Estimated by a model fitted to DFT

[estimated HSE] baddeleyite-type HfO2, defect pair of a substitutional zirconium impurity at the hafnium site and a substitutional manganese impurity at the hafnium site: pair binding energy (positive = bound) for (Mn_{Hf}-Zr_{Hf})^2- formed from Mn_{Hf}^2- + Zr_{Hf}^0 = 0.06 eV